Estimated by a model fitted to DFT

At the surrogate HSE06 level, substitutional As on the N site and substitutional Mg on the Al site side by side in wurtzite AlN (remark: shallow levels aren't counted) shows a transition level above valence band (+4/+3) of 0.45 eV.
At the ML-predicted HSE06 level, interstitial iron beside tungsten on the zirconium site in monoclinic ZrO2 shows an energy lowering upon pairing, W_Zr(+2) + Fe_i(+3) → W_Zr–Fe_i(+5) of -0.98 eV.